1. TeO<sub>2</sub>(101)/AlF<sub>3</sub>(10-11) heterojunction, fit 2: ML-r2SCAN+rVV10 with HSE06 band edges valence band offset ΔE<sub>v</sub> (positive if lower in AlF<sub>3</sub>) 3.98 eV
2. NbCr2 on AlGaAs2(110): ML-r2SCAN with HSE06 band edges (remark: this method failed a lab check) barrier height Φ<sub>Bn</sub> 0.73 eV
3. a-ZrO<sub>2</sub>/crystalline Mo<sub>3</sub>Au interface: ML-r²SCAN (remark: a learned potential made the glass; this method failed a lab check) gate electrode EWF 4.09 eV
4. interface of KTaO<sub>3</sub> with LaAl<sub>x</sub>In<sub>1−x</sub>O<sub>3</sub> (x = 0.75), pseudomorphic on K<sub>0.5</sub>Ag<sub>0.5</sub>NbO<sub>3</sub>(001): an ML model of a dielectric-dependent hybrid with spin–orbit coupling (remark: this method failed a lab check) valence band offset ΔE<sub>v</sub> (positive if lower in LaAl<sub>0.75</sub>In<sub>0.25</sub>O<sub>3</sub>) -0.11 eV
5. SrLaTiBi [P4/nmm]: ML-r2SCANh E<sub>form</sub> -0.52 eV per atom
6. monoclinic Ce2 O8 Pa1 Ta1 [#5], Ta–Ce exchange defect, charge: 0: ML-r²SCAN formation energy of a close antisite pair 2.27 eV
7. monoclinic Ba<sub>8</sub>Sr<sub>2</sub>NbAsS<sub>15</sub> [C2/m]: ML-r²SCAN E<sub>form</sub> -1.92 eV per atom
8. Sc2Pt2In [P4/mbm]: ML-r²SCAN plasma energy 4.32 eV
9. (1 0 1)-oriented tetragonal InMo<sub>3</sub>N<sub>5</sub> surface [P4/mmm]: ML-r²SCAN E<sub>vac</sub> − E<sub>F</sub> 4.58 eV
10. monoclinic Nb<sub>2</sub>S<sub>5</sub> [C2/c], Nb vacancy (VNb), in the growth that favours it most: ML-r2SCAN with HSE06 band edges (remark: further charges may be stable) ΔH<sub>f</sub> (E<sub>F</sub> = E<sub>VBM</sub> + E<sub>g</sub>/2) 1.81 eV
11. (2 0 1)-oriented monoclinic Na<sub>3</sub>Y<sub>2</sub>BiSe<sub>6</sub> surface [C2/m]: ML-r2SCAN+rVV10 γ<sub>surf</sub> 0.58 J m-2
12. interface of SrHfO<sub>3</sub> with Ba<sub>x</sub>Sr<sub>1−x</sub>TiO<sub>3</sub> (x = 0.5), pseudomorphic on PrScO<sub>3</sub>(001): an ML model of a dielectric-dependent hybrid with spin–orbit coupling (remark: this method failed a lab check) conduction band offset ΔE<sub>c</sub> (positive if lower in SrHfO<sub>3</sub>) -2.31 eV
13. triclinic ordered ZnTe<sub>0.6</sub>Se<sub>0.4</sub> [P1]: ML-r2SCAN and r2SCAN+rVV10 high-frequency dielectric constant ε<sub>∞</sub> 7.41
14. (2 0 -1)-oriented monoclinic Er<sub>2</sub>RhGa<sub>3</sub> surface [Cm]: ML-RPBE energy of hydrogen adsorption with the revised Perdew–Burke–Ernzerhof (RPBE) functional -0.32 eV
15. rhombohedral PbGe<sub>51</sub> [R3], N substituting for Ge (NGe), in the growth that favours it most: ML-r2SCAN with HSE06 band edges (remark: further charges may be stable) ΔH<sub>f</sub> (E<sub>F</sub> = E<sub>VBM</sub> + E<sub>g</sub>/2) 3.37 eV
16. YbMnSn [P63mc], Mn and Sn on each other's sites, charge: 0: ML-r²SCAN formation energy of a close antisite pair 1.88 eV
17. Ge0.9375Sn0.0625/AlP on Ge(110): ML-HSE06 with spin–orbit coupling (remark: this method failed a lab check) valence band offset ΔE<sub>v</sub> (positive if lower in AlP) 1.72 eV
18. rhombohedral Ti<sub>4</sub>NbCN<sub>4</sub> [R3m]: ML-r²SCAN plasma energy 6.32 eV
19. orthorhombic ZrSbO<sub>4</sub> [Cmmm]: ML-r²SCAN predicted bandgap 0.00 eV
20. monoclinic AgHg<sub>2</sub>F<sub>3</sub> [C2/m]: ML-HSE predicted bandgap 1.92 eV
21. LiNi3 [P63/mmc], (30-31) surface: ML-r²SCAN E<sub>vac</sub> − E<sub>F</sub> 3.97 eV
22. amorphous 40.3La<sub>2</sub>O<sub>3</sub>–56.1ZrO<sub>2</sub>–3.6In<sub>2</sub>O<sub>3</sub> (mol%): ML-r2SCAN+rVV10 (remark: a learned potential made the glass) modulus of elasticity in tension 98 GPa
23. Sr2GaTaO6 [I4/m], Li on Sr's site: ML-r2SCAN with HSE06 band edges (remark: further charges may be stable) acceptor ionization energy (0/-) 0.75 eV
24. a-As<sub>43</sub>Si<sub>15</sub>Se<sub>42</sub>: ML-r2SCAN+rVV10 (remark: a learned potential made the glass) modulus of elasticity in tension 16.5 GPa